Learned estimates of DFT results for possibly hypothetical materials.

* BaGa2SiO6 (#15), temperature: 300 K: ML-r²SCAN frequency at which the normalised accumulated lattice thermal conductivity reaches 90% 308 1/cm
* CaIn2Te4 (#66), temperature: 300 K: ML-r²SCAN frequency at which the normalised accumulated lattice thermal conductivity reaches 90% 84 1/cm
* Li2NiO2 (#71), temperature: 300 K: ML-r²SCAN frequency at which the normalised accumulated lattice thermal conductivity reaches 90% 296 1/cm
* CdIn4P4S (#160), temperature: 300 K: ML-r²SCAN frequency at which the normalised accumulated lattice thermal conductivity reaches 90% 87 1/cm
* Zn8Si7GeAs8P8 (R-3), at 300 K: ML-r²SCAN+rVV10 frequency at which the normalised accumulated lattice thermal conductivity reaches 90% 91 1/cm
* In4O3(BO3)2 (P-1), at 300 K: ML-r²SCAN frequency at which the normalised accumulated lattice thermal conductivity reaches 90% 138 1/cm
* CuSe2F (#20), temperature: 300 K: ML-r²SCAN+rVV10 frequency at which the normalised accumulated lattice thermal conductivity reaches 90% 117 1/cm
* AgClF4 (#140), temperature: 300 K: ML-r²SCAN frequency at which the normalised accumulated lattice thermal conductivity reaches 90% 195 1/cm
* RbTl2As3S6 (P21/c), at 300 K: ML-r²SCAN frequency at which the normalised accumulated lattice thermal conductivity reaches 90% 107 1/cm
* LiSnF3 (#14), temperature: 300 K: ML-r²SCAN+rVV10 frequency at which the normalised accumulated lattice thermal conductivity reaches 90% 155 1/cm
* Fe4In2O9 (#165), temperature: 300 K: ML-r²SCAN frequency at which the normalised accumulated lattice thermal conductivity reaches 90% 154 1/cm
* AlCo2BiF12 (#38), temperature: 300 K: ML-r²SCAN+U frequency at which the normalised accumulated lattice thermal conductivity reaches 90% 328 1/cm
* CdGa2I2Br6 (#12), temperature: 300 K: ML-r²SCAN+rVV10 frequency at which the normalised accumulated lattice thermal conductivity reaches 90% 62.7 1/cm
* La3AuS6 (#2), temperature: 300 K: ML-r²SCAN frequency at which the normalised accumulated lattice thermal conductivity reaches 90% 96 1/cm
* Na6Sr3P2S13 (#5), temperature: 300 K: ML-r²SCAN+rVV10 frequency at which the normalised accumulated lattice thermal conductivity reaches 90% 112 1/cm
* Bi14Te13S8 (#148), temperature: 300 K: ML-r²SCAN+rVV10 frequency at which the normalised accumulated lattice thermal conductivity reaches 90% 60.4 1/cm
* CdReO4Cl (C2/m), at 300 K: ML-r²SCAN frequency at which the normalised accumulated lattice thermal conductivity reaches 90% 142 1/cm
* Ni3P2Se8 (#164), temperature: 300 K: ML-r²SCAN+rVV10 frequency at which the normalised accumulated lattice thermal conductivity reaches 90% 91 1/cm
* CuSeO4 (#74), temperature: 300 K: ML-r²SCAN+U frequency at which the normalised accumulated lattice thermal conductivity reaches 90% 233 1/cm
* Na2SrNb6SI13 (#2), temperature: 300 K: ML-r²SCAN+rVV10 frequency at which the normalised accumulated lattice thermal conductivity reaches 90% 67.2 1/cm
* Na2HfGe2O7 (#2), temperature: 300 K: ML-r²SCAN frequency at which the normalised accumulated lattice thermal conductivity reaches 90% 284 1/cm
* ordered Ba0.5Ca0.5P (#189), temperature: 300 K: ML-r²SCAN+rVV10 frequency at which the normalised accumulated lattice thermal conductivity reaches 90% 117 1/cm
* SrSn2S3 (P21/m), at 300 K: ML-r²SCAN+rVV10 frequency at which the normalised accumulated lattice thermal conductivity reaches 90% 114 1/cm
* SrMn2Sb2 (#139), temperature: 300 K: ML-r²SCAN+rVV10 frequency at which the normalised accumulated lattice thermal conductivity reaches 90% 111 1/cm
* MnPb6SeO7 (#2), temperature: 300 K: ML-r²SCAN+U frequency at which the normalised accumulated lattice thermal conductivity reaches 90% 166 1/cm
* La4AlCr3O12 (Cmcm), at 300 K: ML-r²SCAN+U frequency at which the normalised accumulated lattice thermal conductivity reaches 90% 327 1/cm
* MgGe23 (#74), temperature: 300 K: ML-r²SCAN frequency at which the normalised accumulated lattice thermal conductivity reaches 90% 112 1/cm
* Ca3P4 (#43), temperature: 300 K: ML-r²SCAN frequency at which the normalised accumulated lattice thermal conductivity reaches 90% 141 1/cm
* SbAsO3 (#14), temperature: 300 K: ML-r²SCAN frequency at which the normalised accumulated lattice thermal conductivity reaches 90% 200 1/cm
* ThSi4CO12 (I4/m), at 300 K: ML-r²SCAN frequency at which the normalised accumulated lattice thermal conductivity reaches 90% 311 1/cm
* GeSi2N4 (#166), temperature: 300 K: ML-r²SCAN frequency at which the normalised accumulated lattice thermal conductivity reaches 90% 300 1/cm
* Na4HfO4 (P-1), at 300 K: ML-r²SCAN frequency at which the normalised accumulated lattice thermal conductivity reaches 90% 141 1/cm